Surrogate-model predictions for possibly hypothetical materials.

With ML-r2SCAN, we obtain for a neutral In-site vacancy (V_{In}) in hexagonal Hf5InSb3 in P6_3/mcm (In-rich conditions) an E_f of 1.02 eV.
With ML-r2SCAN with HSE06 band edges, we obtain for the SiGe (110)/Mo3Ga interface (remark: this method failed a lab check) a Schottky barrier height for electrons of 0.61 eV.
With ML-r2SCAN, we obtain for orthorhombic RbZn3As3 in Pnma a r2SCAN-calculated ε_inf of 11.9.
With ML-r2SCAN+D3, we obtain for amorphous Sb3Se10Si27Te60 (remark: a learned potential made the glass) a predicted band gap excluding tail states of 1.36 eV.
With ML-r2SCAN+rVV10 with HSE06 band edges, we obtain for the Pb (001)/Zr-terminated SrZrO3 (010) interface a Schottky barrier height for electrons of 1.96 eV.
Calculations on amorphous Ti0.45Zr0.22Nb0.22Bi0.11O2.055 with ML-r2SCAN with HSE06's shift (remark: a learned potential made the glass; this method failed a lab check) yield a predicted Tauc optical gap of 3.99 eV.
With ML-r2SCAN+rVV10 with HSE06 band edges, we obtain for hexagonal ZnS (0001)A [4H polytype] with a GeSe (001) overlayer a valence-band offset (GeSe minus ZnS) of 1.54 eV.
With ML-r2SCAN, we obtain for LiLuMo2O8 in I-4 an average electron effective mass of 2.53 m_e.
Calculations on amorphous H75Ta13C6B6 with ML-r2SCAN (remark: a learned potential made the glass) yield a mass density of 6.46 g/cc.
Calculations on tetragonal Y5GaSe4 in I4/m with ML-r2SCAN yield a room-temperature resistivity of 26.9 μΩ cm.
With ML-r2SCAN+rVV10, we obtain for amorphous Fe15H44Si41 (1.477 g/cm3) (remark: a learned potential made the glass) an E of 39.7 GPa.
Calculations on monoclinic Lu2GaCu10Bi3S14(001) surface in P2_1/c with ML-r2SCAN yield a surface energy per unit area of 0.41 J/m^2.